Machine-learning estimates, not calculations

elemental silicon-I, Be-vacancy complex (v$_{Si}$–Be$_{Si}$)
functional: surrogate hybrid DFT (HSE06)
remark: shallow levels aren't counted
transition level above valence band (0/-1): 0.62 eV

alpha-quartz GeO2 (P3121), interstitial Mn next to interstitial Ni
functional: estimated hybrid DFT (HSE06)
remark: shallow levels aren't counted
transition level above valence band (+3/+2): 1.49 eV

wurtzite zinc monoxide (P6$_{3}$mc, hexagonal), Cr–vacancy defect pair (Cr$_{i}$–v$_{O}$)
functional: ML-predicted hybrid DFT (HSE06)
remark: shallow levels aren't counted
transition level above valence band (+1/0): 2.33 eV

zircon-type ZrSiO$_{4}$, O–Cd defect pair (O$_{Si}$–Cd$_{Zr}$)
functional: ML-estimated hybrid DFT (HSE06)
remark: shallow levels aren't counted
transition level above valence band (-3/-4): 5.17 eV

β-trisilicon tetranitride (P6$_{3}$/m, hexagonal), O–Ta defect pair (O$_{i}$–Ta$_{Si}$)
functional: surrogate hybrid DFT (HSE06)
remark: shallow levels aren't counted
transition level above valence band (+1/-1): 1.64 eV

polar orthorhombic hafnium(IV) oxide (Pca2$_{1}$, orthorhombic), Mn–Ca defect pair (Mn$_{i}$–Ca$_{Hf}$)
functional: estimated hybrid DFT (HSE06)
remark: shallow levels aren't counted
transition level above valence band (+3/+2): 1.08 eV

rhombohedral perovskite lanthanum aluminium oxide, Zn–Ca defect pair (Zn$_{Al}$–Ca$_{La}$)
functional: ML-predicted hybrid DFT (HSE06)
remark: shallow levels aren't counted
transition level above valence band (+1/0): 0.28 eV

beta-Ga2O3 (C2/m), B on Ga's site next to Ca on Ga's site
functional: ML-estimated hybrid DFT (HSE06)
remark: shallow levels aren't counted
transition level above valence band (+1/0): 0.66 eV